Estimates, from a fitted model

# ML-estimated fundamental band gap [electron volts]
CsPb2Cl4.22Br0.78 is 4.3
GeS0.7Se0.3 is 1.4
K2Na3Sb3S7 is 2.2
Rb2GeAs2 is 1.3
Sr0.05Ca0.95Cu3Ti4O12 is 1.6
PtGeSe4 is 1.1
NaSm0.8Gd0.2S2 is 3.4
PbBiLiS3 is 0.9
Zr1.2Ti0.8Te4Cl2O11 is 3.4
Cu0.01Bi1.88Sb0.12SeS2 (Pnma) is 0.9
BiVSrO5 is 2.8
CuDyP2S6 is 2.3
CaGeAs2 is 1.1
Na0.71Li0.29Si2N3 is 5.7
La3GaFe0.4Ni0.6Te7 (P63) is 0.48
Bi2GaSe4Cl is 1.1
AgLaBaS3 is 2.7
Na2.82K0.18BiO4 is 2.6
WGaSmO6 is 3.7
InLaS3 is 1.6
Zn4.9GaSn0.1O7 is 3.1
Bi13O0.1S16.9Br3 is 1.2
Mg0.25Mn0.75GeN2 is 2.7
ZnIn2Se2.5Te1.5 (I-42m) is 1.6
K3P5O14 (P31m) is 7.3
Yb1.75Cr0.25ZnS4 is 2.1
Cd3Ag0.85K0.15PS6 is 2.6
Li2Mn3B2H14 is 3.4
Cs3InP1.8As0.2 is 1.2
LaAl0.02Cr0.98O3 is 3.0
Ca2MnGa0.8Sc0.2O5 is 2.1
K2Mn0.9La0.1S2 is 2.8